A fitted model's guesses for possibly hypothetical materials (not simulated directly):

LiO$_6$ReSr$_2$ (P$\bar{1}$) by ML-r2SCAN => incompressibility 94 GPa
Ge$_3$Mg$_4$O$_{12}$Pb (R3c) by ML-r2SCAN => incompressibility 180 GPa
Li5Zr7Ti2Au4 (Immm) by ML-r2SCAN => incompressibility 85 GPa
YScGaSbO7 (Ima2) by ML-r2SCAN => incompressibility 177 GPa